Surrogate-model predictions for known or invented materials (not first-principles results):

crystal & symmetry & theory & estimated minimum direct energy gap [eV] \\
\hline
Hg2Cd3TeSe4 & Imm2 & ML-r²SCAN+rVV10 & 0.11 \\
AlGeP & P63mc & ML-r²SCAN+rVV10 & 1.33 \\
C10H6N2O4S & P-1, no. 2 & ML-hybrid DFT (HSE06) & 2.62 \\
IO23Sr5V7Zn & P1, no. 1 & ML-DFT (r2SCAN) & 2.43 \\
Ga3FeO6 & R3 & ML-DFT (r2SCAN) & 2.17 \\
GaO6Sb3 & Cc, no. 9 & ML-r²SCAN+rVV10 & 3.20 \\
In2SSeTe & P2/m, no. 10 & ML-r²SCANh & 1.99 \\
Ba3Br4Cl4Pb & P4mm, no. 99 & ML-r²SCAN+rVV10 & 4.23 \\
LiO7P2Y & P2_1, no. 4 & ML-DFT (r2SCAN) & 6.41 \\
Ag2CaCuF6 & P2_1/c, no. 14 & ML-r²SCAN+U & 2.15 \\
FrK6Al3Hg6Se2S12 & P1 & ML-r²SCAN+rVV10 & 2.26 \\
CuGe4Na2O10 & P-1, no. 2 & ML-hybrid DFT (HSE06) & 4.17 \\
cobalt dioxide & Pnma, no. 62 & ML-r²SCAN+U & 1.21 \\
Be2IrO4 & Cmme, no. 67 & ML-hybrid DFT (HSE06) & 1.36 \\
BaK2RaSn4Sr5 & P2_12_12, no. 18 & ML-DFT (r2SCAN) & 0.50 \\
Ba3GaKSc2Te5 & P2_1, no. 4 & ML-DFT (r2SCAN) & 0.93 \\
Bi2Br13Sb3Te & Pmm2, no. 25 & ML-hybrid DFT (HSE06) & 2.22 \\
barium orthotitanate & P4_322, no. 95 & ML-GW (G₀W₀@r²SCAN) & 5.79 \\
Ti2V2HgO8 & P1 & ML-r²SCAN+U & 0.93 \\
Br3F6Se2Si3 & P4/mmm, no. 123 & ML-hybrid DFT (HSE06) & 1.75 \\
AuCsS3Si & C2/m, no. 12 & ML-hybrid DFT (HSE06) & 3.14 \\
As2Cu2KRb3 & Pm, no. 6 & ML-r²SCAN+rVV10 & 1.32 \\
Mg3MnNiO6 & R-3c, no. 167 & ML-hybrid DFT (HSE06) & 3.96 \\
GaAsSe3 & P21 & ML-hybrid DFT (HSE06) & 2.07 \\
Cl6Hg2Zn & P2_1/c, no. 14 & ML-hybrid DFT (HSE06) & 3.84 \\
Cs2KOsPb2Cl12 & P212121 & ML-r²SCAN+rVV10 & 0.65 \\
CdCl6CsIr & Cmc2_1, no. 36 & ML-r²SCAN+rVV10 & 2.36 \\
SbTeBr & C2/m & ML-GW (G₀W₀@r²SCAN) & 1.64 \\
Ag2Cs2GaRbSe4 & P2_1/c, no. 14 & ML-r²SCAN+rVV10 & 2.07 \\
PbSb4Te7 & P-3m1, no. 164 & ML-hybrid DFT (HSE06) & 0.45 \\
(Si4N4S4Cl2)(AsF6) & C2/c & ML-r²SCAN+rVV10 & 1.42 \\
Ga6Na2Pd3SbSe16Tl & Fmm2, no. 42 & ML-r²SCAN+rVV10 & 1.15 \\